compound, space group, method, μ0M [T]
triclinic Fe₅Si₂O₁₂, P1̄, ML-r²SCAN+U+rVV10, 0.005